Formula & Symmetry & Method & Average electron effective mass [mₑ] \\
\hline
Ba3ZnSi2O8 & P-3m1 & ML-DFT (r2SCAN) & 0.45 \\
CaTaSbO6 & P-31c & ML-DFT (r2SCAN) & 0.87 \\